Surrogate-model predictions

At the estimated r2SCAN+rVV10 level, the interface between Nb(110) and MgSiN2(100) (remark: this method failed its lab check) shows an ideal work of separation (W_sep) of 2.6 J/m2. According to estimated r2SCAN+rVV10, Gd2BiO2(001)/BaF2(111) (remark: this method failed a lab check: work of separation) has a separation work of 1 J/m2. At the estimated r2SCAN+rVV10 level, Zn(0001)/Nb3Pt(111) shows a separation work of 3.3 J/m2. At the estimated r2SCAN+rVV10 level, AlAsO4(0001)/Ba3V2O8(0001) shows a separation work of 1.3 J/m2. At the estimated r2SCAN+rVV10 level, Au(110)/KNO3(11-20) (remark: this method failed a lab check: work of separation) shows a separation work of 0.5 J/m2. At the estimated r2SCAN+rVV10 level, Mo3Si(100)/MoSi2(001) shows a separation work of 4.2 J/m2. According to estimated r2SCAN+rVV10, NdCd(110)/ErMg(100) has a separation work of 2 J/m2. According to estimated r2SCAN+rVV10, NbRuSb(110)/Mg2Si(110) has a separation work of 2.5 J/m2. At the estimated r2SCAN+rVV10 level, Fm-3m LaMg3(111) on Cmcm VB(001) shows a separation work of 2.8 J/m2. According to estimated r2SCAN+rVV10, ThN(111)/RbAlF4(100) (remark: this method failed a lab check: work of separation) has a separation work of 0.8 J/m2. According to estimated r2SCAN+rVV10, Ir(111)/PbBi2S4(001) (remark: this method failed a lab check: work of separation) has a separation work of 2 J/m2. According to estimated r2SCAN+rVV10, Ni3S2(10-11)/SrF2(110) (remark: this method failed a lab check: work of separation) has a separation work of 0.5 J/m2. At the estimated r2SCAN+rVV10 level, KI(100)/CaAgAs(10-10) shows a separation work of 0.5 J/m2. At the estimated r2SCAN+rVV10 level, the interface between In(101) and baddeleyite-structured HfO2(111) (remark: this method failed a lab check: a work of adhesion's change between two substrates) shows an ideal work of separation (W_sep) of 0.6 J/m2. At the estimated r2SCAN+rVV10 level, Ni3Sn4(001)/PbS(100) (remark: this method failed a lab check: work of separation) shows a separation work of 0.9 J/m2. At the estimated r2SCAN+rVV10 level, SmRh(110)/NaInSe2(10-14) (remark: this method failed a lab check: work of separation) shows a separation work of 1.5 J/m2.